Machine-learning estimates, not calculations

| crystal | functional | remark | work of separation [J m⁻²] |
|---|---|---|---|
| Sb2Se3(100) (Pnma) on a PbBi2S4(001) (Pnma) substrate | ML-estimated r²SCAN+rVV10 | - | 0.47 |
| Pd(001) in contact with Mo5Si3(101) | ML-estimated r²SCAN+rVV10 | this method has passed no lab check, and failed one on pairs that react | 4.3 |
| AuSn(0001) (P6_3/mmc) on a PdHg(110) (P4/mmm) substrate | ML-estimated r²SCAN+rVV10 | - | 1.89 |
| RhSi(111) (P2_13) on a NiSi2(111) (Fm-3m) substrate | ML-estimated r²SCAN+rVV10 | - | 3.62 |
| Fm-3m LaBi(100) on Fm-3m PbTe(100) | ML-estimated r²SCAN+rVV10 | this method failed a lab check: work of separation | 1.06 |
| Fm-3m HfC(100) on Fm-3m Li3Sb(100) | ML-estimated r²SCAN+rVV10 | this method failed a lab check: work of separation | 1.13 |
| Ti2GaN(10-10) (P6_3/mmc) on a TiO2(110) (P4_2/mnm) substrate | ML-estimated r²SCAN+rVV10 | this method failed a lab check: work of separation | 1.81 |
| InP(100) (F-43m) on a SrSnO3(101) (Pnma) substrate | ML-estimated r²SCAN+rVV10 | - | 1.43 |
| Rh(100) (Fm-3m) on a CuInS2(110) (I-42d) substrate | ML-estimated r²SCAN+rVV10 | this method failed a lab check: work of separation | 2.39 |
| TiB2(10-12) (P6/mmm) on a ScNiSb(110) (F-43m) substrate | ML-estimated r²SCAN+rVV10 | this method failed a lab check: work of separation | 2.72 |
| Cu2MgSiSe4(010) (Pmn2_1) on a ZrMo2O8(20-1) (C2/c) substrate | ML-estimated r²SCAN+rVV10 | - | 0.61 |
| InTe(100) (Fm-3m) on a Pd13Te3(100) (Fd-3m) substrate | ML-estimated r²SCAN+rVV10 | - | 2.04 |
| Nb(110) (Im-3m) on an InP(111)B (F-43m) substrate | ML-estimated r²SCAN+rVV10 | this method failed a lab check: work of separation | 3.44 |
| I4/mcm Nb5Ge3(110) on P42/mnm CoF2(100) | ML-estimated r²SCAN+rVV10 | this method failed a lab check: work of separation | 1.98 |
| TmN(100) (Fm-3m) on a CaIn2P2(0001) (P6_3/mmc) substrate | ML-estimated r²SCAN+rVV10 | - | 1.34 |
| CsCuO(100) (Cmcm) on a Mg2SiO4(010) (Pnma) substrate | ML-estimated r²SCAN+rVV10 | - | 1.33 |
| Zr(0001) in contact with Mg-ended KMgF3(001) | ML-estimated r²SCAN+rVV10 | this method failed a lab check: a work of adhesion's change between two substrates | 0.89 |
| Ti3AlC2(0001) (P6_3/mmc) on a BiVO4(010) (C2/c) substrate | ML-estimated r²SCAN+rVV10 | this method failed a lab check: work of separation | 3.52 |
| BaSnO3(110) (Pm-3m) on a Ba2CaWO6(110) (I4/m) substrate | ML-estimated r²SCAN+rVV10 | - | 1.08 |
| Y2BiO2(103) (I4/mmm) on a RbO(011) (Immm) substrate | ML-estimated r²SCAN+rVV10 | this method failed a lab check: work of separation | 0.29 |
| P63/mmc Cr2AlC(0001) on Pm-3m HoTl(110) | ML-estimated r²SCAN+rVV10 | - | 3.28 |
| TaAs(103) (I4_1md) on a Hf3Te2(001) (I4/mmm) substrate | ML-estimated r²SCAN+rVV10 | - | 0.35 |
| BaMoO4(101) (I4_1/a) on a MgF2(101) (P4_2/mnm) substrate | ML-estimated r²SCAN+rVV10 | - | 0.65 |
| Ima2 Sr2In2O5(100) on P42/mnm GeO2(110) | ML-estimated r²SCAN+rVV10 | - | 1.91 |
| Pm-3m KMnF3(111) on Pm-3m UO3(110) | ML-estimated r²SCAN+rVV10 | - | 1.27 |
| Cmcm YSi(010) on Pnma ZrPtGe(101) | ML-estimated r²SCAN+rVV10 | - | 2.41 |
| KH(100) (Fm-3m) on a Te(10-10) (P3_121) substrate | ML-estimated r²SCAN+rVV10 | - | 0.29 |
| NbB(001) (Cmcm) on a PtGe2(010) (Pnnm) substrate | ML-estimated r²SCAN+rVV10 | - | 3.02 |
| P63/mmc Be(0001) on R-3m Ca2AsI(10-14) | ML-estimated r²SCAN+rVV10 | this method failed a lab check: work of separation | 0.94 |
| FeCo(110) (Pm-3m) on a K2MgH4(001) (I4/mmm) substrate | ML-estimated r²SCAN+rVV10 | this method failed a lab check: work of separation | 0.44 |
| FePt(101) (P4/mmm) on a SrSe(100) (Fm-3m) substrate | ML-estimated r²SCAN+rVV10 | this method failed a lab check: work of separation | 0.99 |
| ScB12(100) (Fm-3m) on a Ga2O3(01-12) (R-3c) substrate | ML-estimated r²SCAN+rVV10 | this method failed a lab check: work of separation | 3.02 |